Formula  Symmetry  System  Theory  Remark  Result
EuSb₅O₁₂  Cmm2, #35  vacant antimony site, in the growth that favours it most  ML-r2SCAN with HSE06 band edges  further charges may be stable  formation energy ΔEf with the Fermi level at the center of the bandgap 4.30 eV
Ba₂ZnGe₂O₇  P-42₁m, #113  antisite germanium on the zinc sublattice, in the growth that favours it most  ML-r2SCAN with HSE06 band edges  further charges may be stable  formation energy ΔEf with the Fermi level at the center of the bandgap -0.53 eV
Ca₃Ga₄O₉  Cmm2, #35  magnesium in an interstitial position  an ML model of the study of a defect (r2SCAN, against HSE06's band edges, with one trapped carrier's self-interaction removed)  further charges may be stable  defect formation energy at mid-gap under the most favorable growth conditions -0.66 eV
Hf₂N₂Se  Pnn2, #34  lithium in an interstitial position, in the growth that favours it most  ML-r2SCAN with HSE06 band edges  further charges may be stable  formation energy ΔEf with the Fermi level at the center of the bandgap 0.57 eV
Ga₇AlP₈  F-43m, #216  hydrogen in an interstitial position, in the growth that favours it most  ML-r2SCAN with HSE06 band edges  further charges may be stable  formation energy ΔEf with the Fermi level at the center of the bandgap 2.25 eV
GaAl7Sb8  F-43m  Al on Sb's site, in the growth that favours it most  ML-r2SCAN+rVV10 with HSE06 band edges  further charges may be stable  formation energy ΔEf with the Fermi level at the center of the bandgap 2.02 eV
AgIn2PSe2  I-4m2  In vacancy, in the growth that favours it most  ML-r2SCAN+rVV10 with HSE06 band edges  further charges may be stable  formation energy ΔEf with the Fermi level at the center of the bandgap 2.92 eV
Ag₃CuS₂  P1, #1  phosphorus replacing sulfur, in the growth that favours it most  ML-r2SCAN with HSE06 band edges  further charges may be stable  formation energy ΔEf with the Fermi level at the center of the bandgap 1.29 eV
HfNiSn  F-43m  N on Sn's site, in the growth that favours it most  ML-r2SCAN with HSE06 band edges  further charges may be stable  formation energy ΔEf with the Fermi level at the center of the bandgap 6.00 eV
Bi₂O₂(SO₄)  C2/c, #15  magnesium replacing bismuth  an ML model of the study of a defect (r2SCAN, against HSE06's band edges)  further charges may be stable  defect formation energy at mid-gap under the most favorable growth conditions 0.71 eV
ScAlO₃  P2₁/m, #11  nitrogen replacing oxygen, in the growth that favours it most  ML-r2SCAN with HSE06 band edges  further charges may be stable  formation energy ΔEf with the Fermi level at the center of the bandgap 1.76 eV
KLiPoS₃  P2₁/c, #14  yttrium replacing polonium, in the growth that favours it most  ML-r2SCAN+rVV10 with HSE06 band edges  further charges may be stable  formation energy ΔEf with the Fermi level at the center of the bandgap 0.52 eV
Cu₂InAlTe₄  I-42m, #121  bromine replacing tellurium, in the growth that favours it most  ML-r2SCAN+rVV10 with HSE06 band edges  further charges may be stable  formation energy ΔEf with the Fermi level at the center of the bandgap 1.11 eV
Bi4(P2Se6)3  P-1  Sn on Se's site, in the growth that favours it most  ML-r2SCAN+rVV10 with HSE06 band edges  further charges may be stable  formation energy ΔEf with the Fermi level at the center of the bandgap 1.71 eV
NaH₃As₂O₇  C2/m, #12  magnesium replacing sodium, in the growth that favours it most  ML-r2SCAN with HSE06 band edges  further charges may be stable  formation energy ΔEf with the Fermi level at the center of the bandgap 0.65 eV
GdAlO₃  R-3c, #167  interstitial aluminum, in the growth that favours it most  ML-r2SCAN with HSE06 band edges  further charges may be stable  formation energy ΔEf with the Fermi level at the center of the bandgap 3.77 eV
AlWO4  C2/m  Cl on O's site, in the growth that favours it most  ML-r2SCAN with HSE06 band edges  further charges may be stable  formation energy ΔEf with the Fermi level at the center of the bandgap 2.14 eV
La₃AlO₆  Cmc2₁, #36  carbon replacing oxygen, in the growth that favours it most  ML-r2SCAN with HSE06 band edges  further charges may be stable  formation energy ΔEf with the Fermi level at the center of the bandgap 3.20 eV
Mg₂Ge  Fm-3m, #225  carbon replacing germanium, in the growth that favours it most  ML-r2SCAN with HSE06 band edges  further charges may be stable  formation energy ΔEf with the Fermi level at the center of the bandgap 1.79 eV
BaGeO₃  P-1, #2  iron replacing germanium  an ML model of the study of a defect (r2SCAN, against HSE06's band edges)  further charges may be stable  defect formation energy at mid-gap under the most favorable growth conditions 0.61 eV
Hf2N2IBr  P21/m  Nb on Hf's site, in the growth that favours it most  ML-r2SCAN with HSE06 band edges  further charges may be stable  formation energy ΔEf with the Fermi level at the center of the bandgap 0.92 eV
In₃AlO₆  R-3, #148  silicon replacing aluminum, in the growth that favours it most  ML-r2SCAN with HSE06 band edges  further charges may be stable  formation energy ΔEf with the Fermi level at the center of the bandgap -0.50 eV
PdSi₆₄  P-43m, #215  rhodium in an interstitial position  an ML model of the study of a defect (r2SCAN, against HSE06's band edges)  further charges may be stable  defect formation energy at mid-gap under the most favorable growth conditions 2.22 eV
GaAl₇O₁₂  R-3, #148  manganese replacing gallium  an ML model of the study of a defect (r2SCAN, against HSE06's band edges)  further charges may be stable  defect formation energy at mid-gap under the most favorable growth conditions 0.29 eV